Surrogate-model predictions

1. film of face-centered cubic Au(110) on tetragonal Cr5B3(101): estimated r2SCAN+rVV10 work of separation (WoS) 3.32 J/m^2
2. Al3Sc(111) coating on ScPO4(100) (zircon structure): estimated r2SCAN+rVV10 (remark: this method failed a lab check: a work of adhesion's change between two substrates) interfacial cleavage energy 0.67 J/m^2
3. film of cubic PdCu3(110) on C49 HfGe2(010): estimated r2SCAN+rVV10 work of separation (WoS) 3.53 J/m^2
4. film of hexagonal MoSe2(0001) on orthorhombic Ge2ON2(100): estimated r2SCAN+rVV10 work of separation (WoS) 0.44 J/m^2
5. film of α-Ti3AlC2(0001) on cubic AgBr(110): estimated r2SCAN+rVV10 (remark: this method failed a lab check: work of separation) work of separation (WoS) 2.54 J/m^2
6. film of hexagonal CaIn2P2(0001) on antifluorite K2S(111): estimated r2SCAN+rVV10 work of separation (WoS) 0.34 J/m^2
7. film of rhombohedral Sb(0001) on trigonal ThCu2P2(10-11): estimated r2SCAN+rVV10 (remark: this method failed a lab check: work of separation) work of separation (WoS) 0.61 J/m^2
8. film of Td-TaIrTe4(001) on orthorhombic YGe3(010): estimated r2SCAN+rVV10 work of separation (WoS) 1.41 J/m^2
9. P42/mnm NiF2(110) on F-43m SiGe(110): estimated r2SCAN+rVV10 work of separation (WoS) 1.09 J/m^2
10. film of B2 YbIn(110) on high-temperature hexagonal BaAl2O4(0001): estimated r2SCAN+rVV10 (remark: this method failed a lab check: work of separation) work of separation (WoS) 1.78 J/m^2
11. film of cubic LaPd3(111) on inverse perovskite Ti3AlN(111): estimated r2SCAN+rVV10 work of separation (WoS) 3.26 J/m^2
12. Fm-3m NaCl(100) on Pna21 ZnCl2(100): estimated r2SCAN+rVV10 work of separation (WoS) 0.4 J/m^2